Properties predicted by machine learning for real and hypothetical materials.

Calculations on the point defect Si_Ga in Ga₇BN₈ [Cm] (in the growth regime where the defect forms most readily) with ML-r2SCAN with HSE06 band edges (remark: further charges may be stable) yield a formation energy with Fermi level at valence band top (charge 0) of 1.03 eV. With ML-r2SCAN with HSE06 band edges, we obtain for the point defect Mg_Al in Ca₃AlN₃ [P2₁/c] (in the growth regime where the defect forms most readily) (remark: further charges may be stable) a formation energy with Fermi level at valence band top (charge 0) of 1.59 eV. Calculations on the point defect Sc_Al in ScAlCS [P6₃mc] (in the growth regime where the defect forms most readily) with ML-r2SCAN with HSE06 band edges (remark: further charges may be stable) yield a formation energy with Fermi level at valence band top (charge 0) of 1.12 eV. Calculations on the point defect Na_K in K₆Na₃GaSb₄ [P6₃/mmc] (in the growth regime where the defect forms most readily) with ML-r2SCAN+rVV10 with HSE06 band edges (remark: further charges may be stable) yield a formation energy with Fermi level at valence band top (charge 0) of 0.09 eV. Calculations on the point defect Ni_V in Mg₂BiVO₆ [Cmc2₁] (in the growth regime where the defect forms most readily) with ML-r2SCAN with HSE06 band edges (remark: further charges may be stable) yield a formation energy with Fermi level at valence band top (charge 0) of 2.77 eV. With ML-r2SCAN with HSE06 band edges, we obtain for the point defect C_P in Ag₃Sn₂Si₃P₆ [I4̄3m] (in the growth regime where the defect forms most readily) (remark: further charges may be stable) a formation energy with Fermi level at valence band top (charge 0) of 1.77 eV. With ML-r2SCAN+rVV10 with HSE06 band edges, we obtain for the point defect V_Sc in K₆Mg₃Sc₃Al₃Se₂₂ [R3̄] (in the growth regime where the defect forms most readily) (remark: further charges may be stable) a formation energy with Fermi level at valence band top (charge 0) of 1.89 eV. Calculations on Ag on Ge's site in Zn2Ge2AsP3 [C2] (in the growth that favours it most) with ML-r2SCAN with HSE06 band edges (remark: further charges may be stable) yield a formation energy with Fermi level at valence band top (charge 0) of 2.25 eV.